Output of a DFT surrogate for materials that may not exist (not calculations).

| Crystal | Theory | Remark | Static dielectric constant |
|---|---|---|---|
| amorphous Ge38Sn16In8Te38 | ML-r²SCAN | a learned potential made the glass | 35.5 |
| amorphous B44Al33Si23 oxynitride with 15% N | ML-r²SCAN | a learned potential made the glass | 5.33 |
| 63ZrO₂–37SrO glass (mol%) | ML-r²SCAN | a learned potential made the glass | 18.4 |
| amorphous Ta58B23Ca19 oxynitride with 20% N | ML-r²SCAN | a learned potential made the glass | 16.2 |